Learned estimates of DFT results for known or invented materials (not first-principles results).

formula & method & remark & threshold shift [V] \\
\hline
amorphous SiO2/HfO2 with an oxide layer of 75% Po and 25% P & ML-DFT (r2SCAN) & a learned potential made the glass; this method failed a lab check; the HfO2 is largely crystalline & -0.980 \\
amorphous SiO₂/HfO₂ stack with an oxide layer whose cations are 75% tantalum and 25% lanthanum & ML-DFT (r2SCAN) & a learned potential made the glass; this method failed a lab check; the HfO2 is largely crystalline & -0.264 \\
amorphous SiO₂/HfO₂ stack with an oxide layer whose cations are 75% tellurium and 25% dysprosium & ML-DFT (r2SCAN) & a learned potential made the glass; this method failed a lab check; the HfO2 is largely crystalline & -0.692 \\
amorphous SiO₂/HfO₂ stack with an oxide layer whose cations are 75% praseodymium and 25% niobium & ML-DFT (r2SCAN) & a learned potential made the glass; this method failed a lab check; the HfO2 is largely crystalline & -0.463 \\
amorphous SiO₂/HfO₂ stack with an oxide layer whose cations are 75% silver and 25% vanadium & ML-DFT (r2SCAN) & a learned potential made the glass; this method failed a lab check; the HfO2 is largely crystalline & -0.843 \\
amorphous SiO₂/HfO₂ stack with an oxide layer whose cations are 75% promethium and 25% holmium & ML-DFT (r2SCAN) & a learned potential made the glass; this method failed a lab check; the HfO2 is largely crystalline & -0.502 \\
SiO₂/HfO₂ (amorphous, dipole layer: Be oxide) & ML-DFT (r2SCAN) & a learned potential made the glass; this method failed a lab check; the HfO2 is largely crystalline & 0.054 \\
amorphous SiO₂/HfO₂ gate stack with 10.9×10¹⁴ cations/cm² in its 50% Ca–50% Tl oxide dipole layer & ML-DFT (r2SCAN) & a learned potential made the glass; this method failed a lab check; the HfO2 is largely crystalline & -1.025 \\
amorphous SiO₂/HfO₂ stack with an oxide layer whose cations are 75% polonium and 25% technetium & ML-DFT (r2SCAN) & a learned potential made the glass; this method failed a lab check; the HfO2 is largely crystalline & -0.753 \\
amorphous SiO₂/HfO₂ gate stack with 3.6×10¹⁴ cations/cm² in its 50% Ge–50% Li oxide dipole layer & ML-DFT (r2SCAN) & a learned potential made the glass; this method failed a lab check; the HfO2 is largely crystalline & -0.546 \\
amorphous SiO₂/HfO₂ stack with an oxide layer whose cations are 75% yttrium and 25% beryllium & ML-DFT (r2SCAN) & a learned potential made the glass; this method failed a lab check; the HfO2 is largely crystalline & -0.304 \\
amorphous SiO₂/HfO₂ stack with an oxide layer whose cations are 50% technetium and 50% zirconium & ML-DFT (r2SCAN) & a learned potential made the glass; this method failed a lab check; the HfO2 is largely crystalline & -0.204 \\
amorphous SiO₂/HfO₂ stack with an oxide layer whose cations are 75% yttrium and 25% dysprosium & ML-DFT (r2SCAN) & a learned potential made the glass; this method failed a lab check; the HfO2 is largely crystalline & -0.390 \\
amorphous SiO₂/HfO₂ gate stack with 3.6×10¹⁴ cations/cm² in its 50% Al–50% Sn oxide dipole layer & ML-DFT (r2SCAN) & a learned potential made the glass; this method failed a lab check; the HfO2 is largely crystalline & 0.047 \\
amorphous SiO2/HfO2 with an oxide layer of 75% Al and 25% Mg & ML-DFT (r2SCAN) & a learned potential made the glass; this method failed a lab check; the HfO2 is largely crystalline & 0.013 \\
a-SiO₂/HgO_x/a-HfO₂ (3.6×10¹⁴ Hg atoms/cm² in the interlayer) & ML-DFT (r2SCAN) & a learned potential made the glass; this method failed a lab check; the HfO2 is largely crystalline & -0.661 \\
amorphous SiO₂/HfO₂ stack with an oxide layer whose cations are 75% titanium and 25% technetium & ML-DFT (r2SCAN) & a learned potential made the glass; this method failed a lab check; the HfO2 is largely crystalline & -0.243 \\
amorphous SiO₂/HfO₂ gate stack with 3.6×10¹⁴ cations/cm² in its 50% P–50% Yb oxide dipole layer & ML-DFT (r2SCAN) & a learned potential made the glass; this method failed a lab check; the HfO2 is largely crystalline & -0.230 \\
amorphous SiO₂/HfO₂ stack with an oxide layer whose cations are 75% titanium and 25% sodium & ML-DFT (r2SCAN) & a learned potential made the glass; this method failed a lab check; the HfO2 is largely crystalline & -0.597 \\
amorphous SiO₂/HfO₂ stack with an oxide layer whose cations are 75% calcium and 25% holmium & ML-DFT (r2SCAN) & a learned potential made the glass; this method failed a lab check; the HfO2 is largely crystalline & -0.759 \\
amorphous SiO2/HfO2 with an oxide layer of 75% Mo and 25% Mg & ML-DFT (r2SCAN) & a learned potential made the glass; this method failed a lab check; the HfO2 is largely crystalline & -0.246 \\
amorphous SiO₂/HfO₂ stack with an oxide layer whose cations are 50% beryllium and 50% gadolinium & ML-DFT (r2SCAN) & a learned potential made the glass; this method failed a lab check; the HfO2 is largely crystalline & -0.230 \\
amorphous SiO₂/HfO₂ stack with an oxide layer whose cations are 75% indium and 25% aluminum & ML-DFT (r2SCAN) & a learned potential made the glass; this method failed a lab check; the HfO2 is largely crystalline & -0.096 \\
amorphous SiO2/HfO2 with an oxide layer of 75% Tb and 25% Gd & ML-DFT (r2SCAN) & a learned potential made the glass; this method failed a lab check; the HfO2 is largely crystalline & -0.423 \\
amorphous SiO₂/HfO₂ stack with an oxide layer whose cations are 75% germanium and 25% niobium & ML-DFT (r2SCAN) & a learned potential made the glass; this method failed a lab check; the HfO2 is largely crystalline & -0.105 \\
amorphous SiO₂/HfO₂ stack with an oxide layer whose cations are 50% tin and 50% strontium & ML-DFT (r2SCAN) & a learned potential made the glass; this method failed a lab check; the HfO2 is largely crystalline & -0.634 \\
amorphous SiO₂/HfO₂ gate stack with 10.9×10¹⁴ cations/cm² in its 50% Mg–50% In oxide dipole layer & ML-DFT (r2SCAN) & a learned potential made the glass; this method failed a lab check; the HfO2 is largely crystalline & -0.265 \\
amorphous SiO₂/HfO₂ stack with an oxide layer whose cations are 75% lanthanum and 25% zirconium & ML-DFT (r2SCAN) & a learned potential made the glass; this method failed a lab check; the HfO2 is largely crystalline & -0.522 \\
amorphous SiO2/HfO2 with an oxide layer of 75% Tb and 25% Te & ML-DFT (r2SCAN) & a learned potential made the glass; this method failed a lab check; the HfO2 is largely crystalline & -0.435 \\
amorphous SiO₂/HfO₂ stack with an oxide layer whose cations are 75% strontium and 25% dysprosium & ML-DFT (r2SCAN) & a learned potential made the glass; this method failed a lab check; the HfO2 is largely crystalline & -1.004 \\
amorphous SiO₂/HfO₂ stack with an oxide layer whose cations are 75% magnesium and 25% aluminum & ML-DFT (r2SCAN) & a learned potential made the glass; this method failed a lab check; the HfO2 is largely crystalline & -0.254 \\
amorphous SiO₂/HfO₂ stack with an oxide layer whose cations are 50% europium and 50% niobium & ML-DFT (r2SCAN) & a learned potential made the glass; this method failed a lab check; the HfO2 is largely crystalline & -0.236 \\